Calculated results with some random noise added

At the approximate HSE06 level, the Ge_Si-P_Si pair in silicon shows a binding energy with the Fermi level at the conduction band's bottom of -0.52 eV.

According to approximate HSE06, a nearest-neighbor pair of Sc in place of one Mg atom and Sc substituting for Mg in rock-salt MgO has a binding energy in the neutral charge state of 0.9 eV.